Machine-learning estimates, not calculations

alpha-aluminum oxide [No. 167], Zr-for-Al substitution adjacent to a Be-for-Al substitution by estimated hybrid DFT (HSE06) (remark: shallow levels aren't counted) => transition level above valence band (+1/0) 0.75 eV